Machine-learning estimates, not calculations

{"formula": "zinc-blende GaP", "sg": "F-43m", "case": "Cd on Ga's site next to interstitial N", "xc": "ML-predicted hybrid DFT (HSE06)", "binding energy of the complex ((Cd(Ga)–N(i))′ formed from Cd(Ga)′ + N(i)^×, energy cost of separating the pair) [eV]": 0.16}
{"formula": "C", "sg": "Fd-3m", "case": "Re–Sn defect pair (Re(C)–Sn(C))", "xc": "estimated hybrid DFT (HSE06)", "binding energy of the complex ((Re(C)–Sn(C))^•• formed from Re(C)^•• + Sn(C)^×, energy cost of separating the pair) [eV]": -0.33}
{"formula": "polar orthorhombic HfO2", "sg": "Pca21", "case": "Al–Sr defect pair (Al(Hf)–Sr(Hf))", "xc": "ML-estimated hybrid DFT (HSE06)", "binding energy of the complex (Fermi energy at mid-gap, energy cost of separating the pair) [eV]": 0.11}
{"formula": "AlAs", "case": "V(Al)-mediated Ca(Al) diffusion, q=-4", "xc": "surrogate DFT (r2SCAN)", "migration barrier [eV]": 2.13}
{"formula": "InP", "case": "interstitial Pt diffusion, q=+1", "xc": "ML-predicted hybrid DFT (HSE06)", "migration barrier [eV]": 0.61}
{"formula": "rutile TiO2", "sg": "P42/mnm", "case": "As–vacancy defect pair (As(Ti)–V(Ti))", "xc": "surrogate hybrid DFT (HSE06)", "remark": "shallow levels aren't counted", "(3-/5-) thermodynamic transition level above the valence band edge [eV]": 2.98}
{"formula": "wurtzite AlN", "sg": "P63mc", "case": "Fe on Al's site next to In on Al's site", "xc": "ML-hybrid DFT (HSE06)", "remark": "shallow levels aren't counted", "(+/0) thermodynamic transition level above the valence band edge [eV]": 0.45}
{"formula": "zircon-type HfSiO4", "case": "Ge–Y defect pair (Ge(Hf)–Y(Hf))", "xc": "estimated hybrid DFT (HSE06)", "remark": "shallow levels aren't counted", "(-/3-) thermodynamic transition level above the valence band edge [eV]": 5.18}
{"formula": "β-Ga2O3", "sg": "C2/m", "case": "N on O's site next to interstitial Ni", "xc": "estimated hybrid DFT (HSE06)", "binding energy of the complex (neutral pair from neutral constituents, energy cost of separating the pair) [eV]": 1.68}
{"formula": "CdTe", "sg": "F-43m", "case": "Ti migration by the interstitial mechanism, zinc-blende, charge +3", "xc": "ML-predicted DFT (r2SCAN)", "migration barrier [eV]": 1.13}
{"formula": "cubic BN", "case": "Ta–Fe defect pair (Ta(B)–Fe(i))", "xc": "ML-hybrid DFT (HSE06)", "remark": "shallow levels aren't counted", "(+/0) thermodynamic transition level above the valence band edge [eV]": 3.93}
{"formula": "2H-WS2", "sg": "P63/mmc", "case": "Sn on W's site next to Zr on W's site", "xc": "ML-hybrid DFT (HSE06)", "binding energy of the complex ((Sn(W)–Zr(W))^× formed from Sn(W)^× + Zr(W)^×, energy cost of separating the pair) [eV]": 0.12}
{"formula": "GaN", "sg": "P63mc", "case": "Ti migration by the interstitial mechanism, wurtzite, charge +4", "xc": "ML-DFT (r2SCAN)", "migration barrier [eV]": 1.73}
{"formula": "GaSb", "case": "Cl–Zn defect pair (Cl(Sb)–Zn(Ga))", "xc": "surrogate hybrid DFT (HSE06)", "binding energy of the complex (Fermi energy at the valence band edge, energy cost of separating the pair) [eV]": 0.84}
{"formula": "alpha-quartz SiO2", "sg": "P3221", "case": "Zn on Si's site next to interstitial Be", "xc": "ML-predicted hybrid DFT (HSE06)", "binding energy of the complex ((Zn(Si)–Be(i))^× formed from Zn(Si)′′ + Be(i)^••, energy cost of separating the pair) [eV]": 4.03}
{"formula": "θ-Al2O3", "case": "Sc–W defect pair (Sc(Al)–W(Al))", "xc": "ML-estimated hybrid DFT (HSE06)", "binding energy of the complex ((Sc(Al)–W(Al))′ formed from Sc(Al)^× + W(Al)′, energy cost of separating the pair) [eV]": 0.37}